Estimates from a network trained on simulations for possibly hypothetical materials (not simulated directly):

crystal	space group	system	functional	remark	result
Cr₃Si₂Mo	P2₁/m	-	ML-r²SCAN	-	modulus of elasticity in tension 271 GPa
Os2Si3	Pbcn	As on Si's site	ML-DD-RSH-CAM	further charges may be stable	(-/0) charge transition level below the CBM 0.01 eV
NbCo7Ni4Ir2Ru6	P4/mmm	-	ML-r²SCAN	-	C13 197 GPa
Rb2Ca2Be3F12	P213	-	ML-r²SCAN	-	Debye temperature 342 K
Dy₂O₄	C2/m	temperature: 300 K	ML-r²SCAN	-	lattice thermal conductivity 16.0 W/m-K
Y4Bi3	I-43d	-	ML-r²SCAN	-	intensity reflection coefficient at 550 nm 35.8 %
Ir₁₂Ru₃Mn	P4/mmm	-	ML-r²SCAN	-	imaginary relative permittivity (2nk) at 633 nm 41.7
MoCr₅Sc₄O₂₄	P2₁2₁2	-	ML-r2SCAN+U+rVV10	-	energy of formation including the spin-orbit interaction -2.46 eV/atom
Fe₂Lu₃Si₃	Cmcm	-	ML-r²SCAN	-	largest principal plasma frequency 2.26 eV
ZnCu₄Sb₄Au₃	P4/nmm	-	ML-r²SCAN	-	absorptive part of the interband relative permittivity at 1.5 eV 23.4
FeAl₂Tm₂Gd₆	C2/m	-	ML-r²SCAN	4f moments left out	spin polarization of the current 2 %
amorphous Co₀.₇₁Zr₀.₁₃W₀.₁Ta₀.₀₆	-	-	ML-r²SCAN	a learned potential made the glass	mean nearest-neighbour bond distance 2.659 angstrom
SnHf₉O₂₀	P4/mmm	-	ML-r²SCAN	-	mass per unit volume 10.0 g/cm3
MoHg₂O₄	C2/c	-	ML-r2SCAN+rVV10	-	C12 41 GPa
PbRb₈Te₆	I-42m	-	ML-r2SCAN+rVV10	-	V/N 44.4 Å^3/atom
Ho₂O₂S	P-3m1	-	ML-r²SCAN	4f levels left out	hydrostatic pressure coefficient of the energy gap 19 meV/GPa